Estimates, from a fitted model

# ML-estimated energy gap [eV]; ML-estimated volume per atom [Å^3]; ML-estimated point of fusion [kelvins]; ML-estimated formation enthalpy [eV/atom]; ML-estimated zero-frequency dielectric constant
LiZnAs0.06P0.94S4 = 3.20 21 1009 -0.82 7.9
In0.81Ga1.19HgSe4 = 1.77 26 1137 -0.59 12.6
AgS2Y = 2.59 23 1456 -1.57 14.1
Y3I0.3Cl0.7O4 = 5.60 16.5 2303 -3.72 11.9
Ho0.25Gd0.75NbO4 = 4.80 12.6 1944 -3.41 18.8
Ag3CsSc2Te5 = 0.83 29 1219 -0.89 17.9
CuSbPbS0.8Se2.2 = 0.95 25 823 -0.35 41.8
As19K8Pb4S68Sb21 = 1.74 25 764 -0.40 34.0